Properties predicted by machine learning for known or invented materials

ML-HSE06, on the structure from r2SCAN+rVV10 gives TlCuAuBr3 (space group P-3m1) a high-frequency dielectric constant (HSE06) of 4.27.
ML-HSE06 gives trigonal Al2IrO6 (space group P-31m) an estimated bandgap of 1.19 eV.
ML-r2SCAN+rVV10 predicts that hexagonal ZnAl3ZrN5 (space group P63mc) (remark: without LO-TO splitting) has a highest-frequency Γ mode without LO–TO splitting of 835 cm⁻¹.
ML-r2SCAN+rVV10 gives amorphous 25Sc2O3·46.2HfO2·28.7ZrO2 (remark: a learned potential made the glass) a per-atom formation energy of -3.75 eV/atom.
ML-r2SCAN+rVV10 predicts that trigonal MgGa2S4 (space group P-3m1) has a formation energy per atom of -1.08 eV/atom.
ML-r2SCAN on a learned potential's paths predicts that O migration by the vacancy mechanism in Ga2O3 (space group Pbcn) (charge: -2, path: the easiest) has a diffusion energy barrier of 1.14 eV.
an ML model of a dielectric-dependent hybrid+SOC gives the β-Al0.75Ga1.25O3/β-Al0.75In0.25GaO3 heterojunction on β-Al1.5In0.25Ga0.25O3(010) (remark: this method failed a lab check) a ΔEv (first layer relative to the second layer) of -0.02 eV.
ML-r2SCAN+rVV10 with HSE06 band edges gives monolayer BiOI on TiTe2 (remark: this method failed a lab check) a Schottky barrier height for electrons of 0.18 eV.